Output of a DFT surrogate for known or invented materials (not calculations)

Task: estimate the ML-r2SCAN+rVV10 result for amorphous Ge–Te–Se (48 at.% Ge, 46 at.% Te and 6 at.% Se) (remark: a learned potential made the glass).
Answer: per-atom formation energy 0.05 eV atom⁻¹

Q: What does ML-DFT-r2SCAN give for a (0001)-oriented surface of indium sulfide (In₃S₂) [R3̄m]?
A: The E_ads(F) from r2SCAN is -0.50 eV.

Task: estimate the ML-DFT-r2SCAN result for the Sr-Pt-Nb compound SrPt₂Nb₃ [P6/mmm].
Answer: bulk modulus B_0 145 GPa

Q: What does ML-r2SCAN with HSE06's shift give for amorphous SiBLiOx (Si:B:Li = 58:23:19) (remark: a learned potential made the glass; this method failed a lab check)?
A: The predicted Tauc gap is 7.43 eV.

Q: What does ML-r2SCAN with HSE06's shift give for amorphous HfSnBaOx (Hf:Sn:Ba = 65:24:11) (remark: a learned potential made the glass; this method failed a lab check)?
A: The predicted Tauc gap is 4.54 eV.

Q: What does ML-HSE06+SOC give for GaAs/In0.5Al0.1875Ga0.3125P on Si0.03Ge0.97(001) (remark: this method failed a lab check)?
A: The conduction band discontinuity ΔE_c (positive if higher in the second layer) is 0.27 eV.

Task: estimate the ML-DFT-r2SCAN result for a (122)-oriented surface of cobalt aluminum boride (CoAlB) [Amm2].
Answer: surface energy per unit area 1.74 J m-2

Q: What does ML-DFT-HSE06 give for In3GaSi2S10 [I-42d]?
A: The electronic part of the relative permittivity (ε_el) is 5.21.

Task: estimate the ML-r2SCAN+rVV10 with HSE06 band edges result for Au(111) on BaF2(111) (fluorite structure).
Answer: n-type SBH 4.52 eV

Q: What does ML-DFT-HSE06 give for Sc2Ge2O7 [Fd-3m]?
A: The electronic part of the relative permittivity (ε_el) is 4.11.

Task: estimate the ML-r2SCAN with HSE06's shift result for amorphous BBaGaOx (B:Ba:Ga = 48:31:21) (remark: a learned potential made the glass; this method failed a lab check).
Answer: predicted Tauc gap 5.43 eV

Task: estimate the ML-DFT-r2SCAN result for Ti₄ZnC₂P [P6̄m2].
Answer: shear elastic modulus 94 GPa

Task: estimate the ML-r2SCAN+U+rVV10 result for VI2 [P-3m1] (at 300 K).
Answer: κ_lat without phonon-isotope scattering 7.1 W/(m·K)

Task: estimate the ML model of a dielectric-dependent hybrid+SOC result for KTa0.75Sb0.25O3/PbSn0.5Ti0.5O3 on SrTiO3(001) (remark: this method failed a lab check).
Answer: conduction band discontinuity ΔE_c (positive if higher in the second layer) 0.13 eV

Q: What does ML-DFT-r2SCAN give for TiZn/alumina (remark: a learned potential made the glass)?
A: The work per unit area to separate the interface without relaxation is 1.82 J m-2.

Q: What does ML-r2SCAN+rVV10 with HSE06 band edges give for gadolinium aluminate (001) on cadmium telluride (110) (remark: 4f levels left out)?
A: The valence band discontinuity ΔE_v (positive if higher in the film) is -2.40 eV.

Q: What does ML-DFT-r2SCAN give for Zr₃Al/hafnium oxide (remark: a learned potential made the glass; this method failed a lab check)?
A: The gate electrode EWF is 3.50 eV.

Task: estimate the ML-DFT-r2SCAN result for ZnCdSi2SbAs19 [Pca21].
Answer: low-frequency dielectric constant 13.4

Q: What does ML-DFT-r2SCAN give for amorphous Ag–Ge–As (73 at.% Ag, 6 at.% Ge and 21 at.% As) (remark: a learned potential made the glass)?
A: The static relative permittivity ε_r is 20.7.

Q: What does ML-DFT-r2SCAN give for barium gallium tin nitride (Ba₂GaSnN₃) [P2₁/c]?
A: The predicted electronic band gap is 1.49 eV.

Task: estimate the ML-r2SCAN+U result for SrV(TaO₄)₂ [P4₁22] (remark: without LO-TO splitting).
Answer: ω_max(Γ) 938 1/cm

Task: estimate the ML-DFT-r2SCAN result for barium rhodium arsenide (Ba₃RhAs₃) [Cmce].
Answer: shear elastic modulus 18.4 GPa

Task: estimate the ML-DFT-r2SCAN result for amorphous LaSrZrTiOx (La:Sr:Zr:Ti = 49:26:15:10) (remark: a learned potential made the glass).
Answer: static relative permittivity ε_r 21.5

Q: What does ML-r2SCAN+rVV10 give for a (203̄)-oriented surface of yttrium indium telluride (YInTe₂) [C2/m]?
A: The surface energy per unit area is 0.38 J m-2.